Surrogate-model predictions

Calculations on a complex of Be substituting for Si and K at a C site in 4H-SiC with ML-estimated HSE06 (remark: shallow levels aren't counted) yield a ε(+3/+2) − E_V of 0.24 eV.

With estimated HSE06, we obtain for Ca substituting for Hf next to interstitial N in monoclinic HfO2 (remark: shallow levels aren't counted) a transition level above valence band (-1/-3) of 3.22 eV.

Calculations on Sr on the W sublattice in the first coordination shell of Nb substituting for W in bulk 2H-WSe2 with ML-estimated HSE06 (remark: shallow levels aren't counted) yield a thermodynamic charge transition level (0/-1) from the valence band of 0.44 eV.

With estimated HSE06, we obtain for Ag on Al's site next to In on Al's site in θ-Al2O3 (remark: shallow levels aren't counted) a thermodynamic -1/-2 level above the valence band of 2.36 eV.

Calculations on Li on the Al site paired with Mn in place of one Al atom in wurtzite AlN with ML-predicted HSE06 (remark: shallow levels aren't counted) yield a -2/-3 level relative to the VBM of 3.7 eV.

With ML-predicted HSE06, we obtain for an O atom at an interstitial site beside a Cr atom at an interstitial site in Hf0.5Zr0.5O2 in hafnia's polar orthorhombic form, with Hf and Zr in alternate (001) planes (remark: shallow levels aren't counted) a location of ε(-3/-4) above the valence band edge of 5.33 eV.

With surrogate HSE06, we obtain for H on Si's site next to a vacancy of Ge in zinc-blende SiGe (an ordered alloy) (remark: shallow levels aren't counted) a ε(0/-1) above the valence band maximum of 0.19 eV.

Calculations on substitutional Zr on the Si site and substitutional Be on the Si site on neighbouring sites in β-Si3N4 with ML-predicted HSE06 (remark: shallow levels aren't counted) yield a transition level above valence band (-2/-3) of 5.66 eV.

Calculations on substitutional B on the Ge sublattice next to a P_Ge substitution in α-quartz GeO2 with ML-HSE06 (remark: shallow levels aren't counted) yield a transition level above valence band (+1/0) of 1.01 eV.